Estimates from a network trained on simulations (not first-principles results)

amorphous Bi27S73 by ML-r²SCAN+rVV10 (remark: a learned potential made the glass) -> Young modulus 18.7 GPa
Br₆CrSc in C2, no. 5 by ML-r²SCAN+U+rVV10 -> estimated bandgap 2.16 eV
β-Al₁.₅In₀.₂₅Ga₀.₂₅O₃/β-AlInₓGa₁₋ₓO₃ (x = 0.25) heterojunction grown on β-Al₀.₅Ga₁.₅O₃(010) by an ML model of a dielectric-dependent hybrid + SOC (remark: this method failed a lab check) -> barrier height for electrons going from the first layer to the second layer -0.37 eV
Mn2O3F in Cmcm by ML-HSE06 -> high-frequency dielectric constant 6.41
CuO₄Sr in P1̄, no. 2 by ML-r²SCAN and HSE06 -> high-frequency dielectric constant 3.98
Sc(0001) on B-ended TaB2(0001) (aluminium diboride structure) by ML-r²SCAN+rVV10 (remark: this method failed a lab check) -> W_sep 5.39 J/m²
antiperovskite Fe₃NZn, interstitial N (Nᵢ) diffusion, path: the easiest by ML-r²SCAN on a learned potential's paths -> E_mig 1.34 eV
(0 1 0) Ca₃P₄Sn₂ surface in P2₁/c, no. 14, from the bulk band edges by ML-r²SCAN -> E_vac − E_VBM 4.41 eV
TiS/diamond(001) by ML-r²SCAN with HSE06 band edges (remark: this method failed a lab check) -> barrier height ΦBn 3.86 eV
AgMg(110) bonded to LiTaO₃(112̄0) by ML-r²SCAN+rVV10 with HSE06 band edges -> barrier height ΦBn 0.80 eV
amorphous Si81Ba14Ti5 oxynitride with 54% N by ML-r²SCAN (remark: a learned potential made the glass) -> dielectric constant κ (static) 8.9
In₂PSb in P4̄m2, no. 115 by ML-HSEsol -> static dielectric constant 14.5
HfSi in Pnma, no. 62 by ML-r²SCAN -> αV/3 at room temperature 7.3 ×10⁻⁶ K⁻¹
ML MoSSe (Se side down)/HfSiS interface by ML-r²SCAN+rVV10 with HSE06 band edges (remark: this method failed a lab check) -> barrier height ΦBn 1.17 eV
Ga₂MgO₄ in Imma, no. 74, Fe_Mg center by ML-r²SCAN with HSE06 band edges (remark: further charges may be stable) -> (1+/0) level relative to the valence band maximum 3.61 eV
Al₃In₃Rb₂Te₈Zn in P4̄2c, no. 112 by ML-r²SCANh -> high-frequency dielectric constant 7.50
ScSiIr2 in Cm by ML-r²SCAN -> estimated bandgap 0.00 eV
Sb/AlGaN₂(0001) by ML-r²SCAN with HSE06 band edges (remark: this method failed a lab check) -> barrier height ΦBn 1.30 eV
HfZn₂/CdZnTe₂(001) by ML-r²SCAN -> specific interfacial energy 0.58 J/m²
Mo₅N₉Zr₄ in P6̄m2, no. 187 by ML-r²SCAN -> r2SCAN plasma frequency 2.94 eV
Dy₆NpO₁₂ in R3̄, no. 148 by ML-r²SCAN -> electron band mass 17.4 mₑ
(0 0 1) La₂O₆W surface in P2₁2₁2₁, no. 19, from the bulk band edges by ML-HSE06 -> E_vac − E_VBM 6.56 eV
amorphous B94Hf6 oxide by ML-r²SCAN+rVV10 (remark: a learned potential made the glass) -> Young modulus 37.1 GPa
Mo2Se5 in P-6 by ML-r²SCAN+U -> estimated bandgap 1.11 eV
amorphous Fe₄₆B₂₁Co₁₈P₁₅ alloy by ML-r²SCAN (remark: a learned potential made the glass; the modulus is about 15% above a fully relaxed glass's) -> Young modulus 179 GPa
Cu(001) bonded to α-cristobalite-structured SiO₂(001) by ML-r²SCAN+rVV10 with HSE06 band edges -> barrier height ΦBn 3.37 eV
La2NdSnN in P42/mnm by ML-r²SCAN -> αV/3 at room temperature 9.6 ×10⁻⁶ K⁻¹
KCl(100) (Fm3̄m) deposited on CaCl₂(010) (Pnnm) by ML-r²SCAN+rVV10 with HSE06 band edges -> barrier height for holes going from the film to the substrate -0.04 eV
C₄H₁₀BN₃ in P2₁/c, no. 14 by ML-r²SCAN+rVV10 -> ΔHf -0.16 eV per atom
amorphous Ni₆₉Fe₁₇B₁₄ alloy by ML-r²SCAN (remark: a learned potential made the glass) -> energy of formation 0.00 eV per atom
As₈S₈Si₇Ti in P1, no. 1, evaluated at temperature T = 300 K by ML-r²SCAN -> lattice thermal conductivity without isotope scattering 7.4 W/m·K
amorphous NdN on GaN by ML-r²SCAN with hybrid band edges (remark: a learned potential made the glass; this method failed a lab check; 4f levels left out) -> conduction band offset (CBO, the insulator minus the semiconductor) 0.01 eV